| formula | space group | system | method | remark | result |
|---|---|---|---|---|---|
| RbRhS2 | R-3m | (0001) surface | ML-r2SCAN+rVV10 | - | E_vac − E_VBM 1.4 eV |
| Cs4LiAuSb2 | C2/m, No. 12 | - | ML-r2SCAN+rVV10 | - | conduction-band effective mass 0.4 mₑ |
| HfSe3(001) (P21/m)/NiAl(110) (Pm-3m) stack | - | - | ML-r2SCAN+rVV10 | this method failed a lab check | work of separation per unit area 0.9 J m⁻² |
| Hf(CO3)2 | P-3 | (01-11) surface | ML-r2SCAN | - | γ_surf 0.5 J m⁻² |
| InAs0.3125P0.6875/ZnS0.4375Te0.5625 on GaP(001) | - | - | ML-HSE06 + SOC | this method failed a lab check | conduction band offset ΔE_c (positive if lower in InAs0.3125P0.6875) 0.7 eV |
| a-Hf0.77Y0.16La0.07OxNy (N/(N+O) = 0.41) | - | - | ML-r2SCAN with HSE06's shift | a learned potential made the glass; this method failed a lab check | estimated Tauc gap energy E_T 3.4 eV |
| ZnCdTe2 | R3m | Zn migration by the interstitial mechanism, charge: 2, path: the easiest | ML-HSE06 on a learned potential's paths | - | activation energy for migration 0.6 eV |
| MgS(100) (Fm-3m)/SrTiO3(100) (Pm-3m) heterostructure, fit 4 | - | - | ML-r2SCAN+rVV10 with HSE06 band edges | - | valence band offset ΔE_v (positive if lower in SrTiO3) 1.7 eV |
| film of crystalline VMn on a-ZrO2, interfacial oxygen 7 nm⁻² | - | - | ML-r2SCAN | a learned potential made the glass; this method failed a lab check | effective work function 4.2 eV |
| a-Ge18Sb13Se8Te61 | - | - | ML-r2SCAN+D3 | a learned potential made the glass | per-atom formation energy 0.0 eV atom⁻¹ |
| TeO2(110) (P41212)/Ga2O3(100) (C2/m) heterostructure | - | - | ML-r2SCAN+rVV10 with HSE06 band edges | - | valence band offset ΔE_v (positive if lower in Ga2O3) 1.2 eV |
| HfN(100) (Fm-3m)/SrMg2Bi2(0001) (P-3m1) stack, fit 2 | - | - | ML-r2SCAN+rVV10 | this method failed a lab check | work of separation per unit area 1.1 J m⁻² |
| CsLi2VO4 | Ama2 | - | ML-r2SCAN+rVV10 | - | conduction-band effective mass 9 mₑ |
| Ba4RbPdO6 | Cmcm, No. 63 | - | ML-r2SCAN | without LO-TO splitting | highest phonon wavenumber at q = 0 (without LO–TO splitting) 547 cm-1 |
| Ti(0001) coating on KCl(110) | - | - | ML-r2SCAN+rVV10 | this method failed a lab check | interface separation energy 0.8 J m⁻² |
| Na8TaFe3O12 | P-1, No. 2 | - | ML-r2SCAN+U | - | hole effective mass m_h* 10 mₑ |
| In0.0625Ga0.9375As0.625P0.375–InAs heterointerface, strained to GaAs (001) | - | - | ML-HSE06 + SOC | this method failed a lab check | valence band offset ΔE_v (positive if lower in InAs) -0.5 eV |
| a-Ge15S39Se33Si13 | - | - | ML-r2SCAN+D3 | a learned potential made the glass | per-atom formation energy -0.3 eV atom⁻¹ |
| ordered Zr0.125Hf0.875O2 | Fdd2, No. 43 | - | ML-HSE06 | - | estimated bandgap energy 6.0 eV |
| amorphous In43Ti32Co25 oxide | - | - | ML-r2SCAN+rVV10 | a learned potential made the glass | material density 5.7 g cm⁻³ |
| a-Ta0.5La0.34Si0.1Y0.06O2.05 | - | - | ML-r2SCAN+rVV10 | a learned potential made the glass | modulus of elasticity 85 GPa |
| Bi(01-12)/monolayer Bi2Te3 junction | - | - | ML-r2SCAN+rVV10 with HSE06 band edges | this method failed a lab check | φ_Bn -0.7 eV |
| Zr5Pb3/Si(001) interface | - | - | ML-r2SCAN with HSE06 band edges | this method failed a lab check | φ_Bn 0.3 eV |
| La6CoAs2 | P-62m, No. 189 | - | ML-r2SCAN+rVV10 | - | formation energy from the elements -0.7 eV atom⁻¹ |